# Estimates from a network trained on simulations for known or invented materials (not calculations)

[ML-DFT (PBEsol)] Mn3Sn2 [Pnma]: resistivity ρ at 300 K = 113 μΩ cm
[ML-r2SCAN meta-GGA] Tl2U3ZrO12 [P-421c]: m_h* = 3.3 m_e
[ML-r2SCAN meta-GGA] BaCaHo4Be6 [R-3m]: plasma frequency = 2.85 eV
[ML-r2SCAN+U+rVV10] CsInUBr6 [P-31c]: average electron effective mass = 31 m_e
[ML-r2SCAN meta-GGA] TiSr [Fm-3m]: resistivity ρ at 300 K = 54 μΩ cm
[ML-r2SCAN meta-GGA] LaAu2Si2 [I4/mmm], (101) surface: electron work function = 2.89 eV
[ML-r2SCAN with HSE06 band edges] Mg2HgS3 [Fdd2], Li on Hg's site (remark: further charges may be stable): (0/-1) acceptor level above the valence band = 0.68 eV
[ML-r2SCAN+rVV10] GeTe [Fm-3m], (100) surface: ionisation energy = 4.39 eV
[ML-r2SCAN meta-GGA] KLuYSbO6 [C2] (remark: without LO-TO splitting): top zone-centre optical mode = 683 cm⁻¹
[ML-r2SCAN meta-GGA] amorphous Fe47P27Co16B10 (remark: a learned potential made the glass): energy of formation = -0.14 eV atom⁻¹
[ML-r2SCAN+rVV10 with HSE06 band edges] Fm-3m Pd(100) on Fd-3m C(111) (remark: this method failed a lab check): E_c − E_F at the interface = 4.28 eV
[an ML model of a dielectric-dependent hybrid + spin-orbit coupling] KTaO3/K0.5Ag0.5NbO3 on PbSn0.5Ti0.5O3(001) (remark: this method failed a lab check): valence band offset E_v(KTaO3) − E_v(K0.5Ag0.5NbO3) = -0.45 eV
[ML-r2SCAN meta-GGA] VWCo2 [C2/m]: formation energy from the elements = 0.02 eV atom⁻¹
[ML-r2SCAN meta-GGA] Ca9GaSi4 [Pnma], (011) face: surface energy σ = 0.75 J m-2
[ML-r2SCAN and HSE06] vesignieite BaCu3V2O8(OH)2 [C2/m]: ε_∞ = 3.87
[ML-DFT (PBEsol)] La2Zn5Ge [Cmcm], (010) surface: electron work function = 3.43 eV
[ML-BEEF-vdW] Sc3In5O12 [Ia-3d]: formation energy from the elements = -2.23 eV atom⁻¹
[ML-r2SCAN meta-GGA] Rb2Pd3S4 [Fmmm]: isotope-pure κ_ph at T = 300 K, averaged over directions (BTE, r2SCAN) = 2.15 W/(m K)
[ML-r2SCAN+rVV10] Li3Zn4VS8 [P-4], neutral vacant Li site (Va_Li), Li-rich: defect formation enthalpy ΔH_f = 3.46 eV
[ML-r2SCAN+rVV10] RuO2 (101) (rutile type)–Pd (111) interface (remark: this method failed a lab check): interfacial work of separation = 2.06 J m-2
[ML-DFT (PBEsol)] Ni2WO6 [P21/m]: bulk modulus B = 127 GPa
[ML-r2SCAN+U and HSE06] Ba4MnRuO8 [Cmmm]: ε_s = 20.4
[ML-HSE06 hybrid DFT] Ca3Cu12MgPt16O48 [Fmm2]: ε_∞ = 6.31
[ML-r2SCAN+rVV10] amorphous Sb47Ge16Se31Te6 (remark: a learned potential made the glass): mass per unit volume = 5.52 g/cm³
[ML-r2SCAN+U] Ra2LaNbO6 [C2/m]: formation energy from the elements = -3.32 eV atom⁻¹
[ML-r2SCAN meta-GGA] 6H-SiC (000-1) covered by Ta3B4: interfacial energy = 2.20 J m-2
[ML-HSE06 + spin-orbit coupling] In0.25Ga0.75As/In0.125Al0.875P0.75Sb0.25 on GaAs(110) (remark: this method failed a lab check): valence band offset E_v(In0.25Ga0.75As) − E_v(In0.125Al0.875P0.75Sb0.25) = 0.41 eV
[ML-r2SCAN meta-GGA] ZnTe (110) covered by NbTe2: interfacial energy = 0.78 J m-2
[ML-HSE06 + spin-orbit coupling] interface of AlP with AlGaAs (18.75% Al), (110) orientation, at the in-plane lattice constant of In0.3125Ga0.6875As (remark: this method failed a lab check): conduction band offset E_c(Al0.1875Ga0.8125As) − E_c(AlP) = 0.06 eV
[ML-r2SCAN meta-GGA] Rb5Cr7Sn2I2O24 [P3]: m_h* = 26.0 m_e
[ML-r2SCAN+rVV10] amorphous W39As34Se27 (remark: a learned potential made the glass): Young's modulus = 71 GPa
[ML-HSE06 hybrid DFT] Li2CaTa2O7 [Cmcm]: ε_∞ = 3.97